ML-r²SCAN+rVV10 gives hafnium aluminum oxynitride glass (Al/(Hf+Al) = 0.35, N/(N+O) = 0.08) (remark: a learned potential made the glass) a density (d) of 7.85 g/cm^3.
ML-r²SCAN predicts that glassy Hf0.46Ta0.34B0.2 (remark: a learned potential made the glass) has a density (d) of 13.91 g/cm^3.
ML-r²SCAN+rVV10 gives amorphous Ga62Ge6S32 (remark: a learned potential made the glass) a density (d) of 4.44 g/cm^3.
ML-r²SCAN+rVV10 gives silicon aluminum oxynitride glass (Al/(Si+Al) = 0.27, N/(N+O) = 0.45) (remark: a learned potential made the glass) a density (d) of 2.84 g/cm^3.
ML-r²SCAN+rVV10 gives Nb0.73Ta0.16Al0.11O2.39 glass (remark: a learned potential made the glass) a density (d) of 4.59 g/cm^3.
ML-r²SCAN predicts that amorphous Co27Fe42Si18B13 (remark: a learned potential made the glass) has a density (d) of 7.13 g/cm^3.
ML-r²SCAN gives glassy Ti0.66Zr0.31B0.03 (remark: a learned potential made the glass) a density (d) of 5.31 g/cm^3.
ML-r²SCAN+rVV10 gives amorphous Ge29W26Se45 (remark: a learned potential made the glass) a density (d) of 7.30 g/cm^3.
ML-r²SCAN+rVV10 predicts that Pb0.39Te0.37Ta0.19Al0.05O1.68 glass (remark: a learned potential made the glass) has a density (d) of 6.96 g/cm^3.
ML-r²SCAN+rVV10 gives P0.76Hf0.24O2.38 glass (remark: a learned potential made the glass) a density (d) of 3.70 g/cm^3.
ML-r²SCAN+rVV10 predicts that amorphous Sn53In37Zn10 oxide (remark: a learned potential made the glass) has a density (d) of 6.65 g/cm^3.
ML-r²SCAN+rVV10 gives Nb0.25Ge0.18Sb0.32Se0.25 glass (remark: a learned potential made the glass) a density (d) of 6.04 g/cm^3.
ML-r²SCAN+rVV10 gives amorphous La43Zr27Hf26W4 oxide (remark: a learned potential made the glass) a density (d) of 6.84 g/cm^3.
ML-r²SCAN+rVV10 predicts that La0.57Hf0.38Pb0.05O1.67 glass (remark: a learned potential made the glass) has a density (d) of 7.49 g/cm^3.
ML-r²SCAN+rVV10 predicts that amorphous Sn44Zn39Al17 oxide (remark: a learned potential made the glass) has a density (d) of 5.81 g/cm^3.
ML-r²SCAN predicts that glassy W0.66Cu0.11Si0.1P0.13 (remark: a learned potential made the glass) has a density (d) of 15.13 g/cm^3.
ML-r²SCAN+rVV10 predicts that amorphous S43Se57 (remark: a learned potential made the glass) has a density (d) of 3.30 g/cm^3.
ML-r²SCAN+rVV10 predicts that Ga0.4In0.4Ta0.15Zn0.05O1.63 glass (remark: a learned potential made the glass) has a density (d) of 6.51 g/cm^3.
ML-r²SCAN+rVV10 gives amorphous Ba60Ge40 oxide (remark: a learned potential made the glass) a density (d) of 5.16 g/cm^3.
ML-r²SCAN+rVV10 gives Zr0.54Ti0.3Ta0.16O2.08 glass (remark: a learned potential made the glass) a density (d) of 5.57 g/cm^3.
ML-r²SCAN predicts that glassy Mg0.51Al0.49 (remark: a learned potential made the glass) has a density (d) of 2.82 g/cm^3.
ML-r²SCAN+rVV10 gives amorphous Sr71Al16P13 oxide (remark: a learned potential made the glass) a density (d) of 4.17 g/cm^3.
ML-r²SCAN+rVV10 gives Ge0.21Sb0.79 glass (remark: a learned potential made the glass) a density (d) of 5.93 g/cm^3.
ML-r²SCAN predicts that glassy Ca0.53Ti0.33Mg0.08B0.06 (remark: a learned potential made the glass) has a density (d) of 2.22 g/cm^3.
ML-r²SCAN predicts that amorphous Co47Si33Ni15Pb5 (remark: a learned potential made the glass) has a density (d) of 7.74 g/cm^3.
ML-r²SCAN+rVV10 gives silicon lanthanum hafnium oxynitride glass (La/(Si+La+Hf) = 0.17, Hf/(Si+La+Hf) = 0.13, N/(N+O) = 0.07) (remark: a learned potential made the glass) a density (d) of 3.99 g/cm^3.
ML-r²SCAN+rVV10 predicts that Ge0.14P0.09Te0.16Se0.61 glass (remark: a learned potential made the glass) has a density (d) of 4.35 g/cm^3.
ML-r²SCAN+rVV10 predicts that amorphous Zr48Hf26P18Ti8 oxide (remark: a learned potential made the glass) has a density (d) of 5.69 g/cm^3.
ML-r²SCAN gives glassy W0.67Al0.15B0.18 (remark: a learned potential made the glass) a density (d) of 15.16 g/cm^3.
ML-r²SCAN+rVV10 predicts that Ta0.72Ba0.18Si0.1O2.18 glass (remark: a learned potential made the glass) has a density (d) of 6.80 g/cm^3.
ML-r²SCAN+rVV10 gives Al0.42Ge0.33Si0.25O1.79 glass (remark: a learned potential made the glass) a density (d) of 3.19 g/cm^3.
ML-r²SCAN+rVV10 gives silicon lanthanum oxynitride glass (La/(Si+La) = 0.28, N/(N+O) = 0.47) (remark: a learned potential made the glass) a density (d) of 4.06 g/cm^3.